Formula & Method & Remark & Φm,eff [eV] \\
\hline
crystalline tantalum carbide on a-HfO2, with 7 O/nm² at the interface & ML-r²SCAN & a learned potential made the glass; this method failed a lab check & 4.02 \\
Pd3Sc on a-HfO2 & ML-r²SCAN & a learned potential made the glass; this method failed a lab check & 4.18 \\
LuZr on a-HfO2 & ML-r²SCAN & a learned potential made the glass; this method failed a lab check & 3.34 \\
Co3Au on amorphous Al2O3 & ML-r²SCAN & a learned potential made the glass; this method failed a lab check & 4.63 \\
crystalline RhW on a-HfSiO4, with 2 O/nm² at the interface & ML-r²SCAN & a learned potential made the glass; this method failed a lab check & 4.79 \\
crystalline Ir3Cu on a-Al2O3 & ML-r²SCAN & a learned potential made the glass; this method failed a lab check & 5.22 \\
Sb3Si on amorphous HfO2 & ML-r²SCAN & a learned potential made the glass; this method failed a lab check & 4.41 \\
crystalline Hf3Pd on a-SiO2 & ML-r²SCAN & a learned potential made the glass; this method failed a lab check & 3.70 \\
Mo3Cu on amorphous Al2O3 & ML-r²SCAN & a learned potential made the glass; this method failed a lab check & 4.01 \\
Ru3Re on a-HfO2 & ML-r²SCAN & a learned potential made the glass; this method failed a lab check & 4.30 \\
crystalline TaVC2 on a-SiO2 & ML-r²SCAN & a learned potential made the glass; this method failed a lab check & 4.17 \\
largely disordered CdZr on a-HfO2 & ML-r²SCAN & a learned potential made the glass; this method failed a lab check & 3.55 \\
NbSc on a-HfO2 & ML-r²SCAN & a learned potential made the glass; this method failed a lab check & 3.39 \\
Y3Al on amorphous Al2O3 & ML-r²SCAN & a learned potential made the glass; this method failed a lab check & 3.40 \\
crystalline AlW on a-ZrO2, with 7 O/nm² at the interface & ML-r²SCAN & a learned potential made the glass; this method failed a lab check & 3.81 \\
crystalline NbSb on a-ZrO2 & ML-r²SCAN & a learned potential made the glass; this method failed a lab check & 4.17 \\
crystalline Nb3VN4 on a-HfSiO4 & ML-r²SCAN & a learned potential made the glass; this method failed a lab check & 4.04 \\
crystalline PbVC2 on a-HfO2 & ML-r²SCAN & a learned potential made the glass; this method failed a lab check & 4.35 \\
crystalline MoAlC2 on amorphous HfO2 & ML-r²SCAN & a learned potential made the glass; this method failed a lab check & 3.87 \\
Ag3Mg on a-HfSiO4 & ML-r²SCAN & a learned potential made the glass; this method failed a lab check & 3.88 \\
RuTa on a-HfO2, with 4.5 O/nm² at the interface & ML-r²SCAN & a learned potential made the glass; this method failed a lab check & 4.32 \\
ScIn on a-Al2O3 & ML-r²SCAN & a learned potential made the glass; this method failed a lab check & 3.58 \\
crystalline Mo3NbN4 on amorphous HfO2 with 2 O/nm² between them & ML-r²SCAN & a learned potential made the glass; this method failed a lab check & 4.44 \\
HfRu on a-HfSiO4 & ML-r²SCAN & a learned potential made the glass; this method failed a lab check & 4.10 \\